Approximate values from a learned model for real and hypothetical materials (not simulated directly).

hexagonal BaRu2In9 in P6/mmm by ML-r²SCAN → width of hyperbolic range 0.000 eV
Al3Pt8Mn3 in C2/m by ML-r²SCAN → width of hyperbolic range 0.000 eV
hexagonal Mg2AuNi in P6_3/mmc by ML-r²SCAN → width of hyperbolic range 0.000 eV
tetragonal Mg3PdSn2 in P4/mmm by ML-r²SCAN → width of hyperbolic range 0.000 eV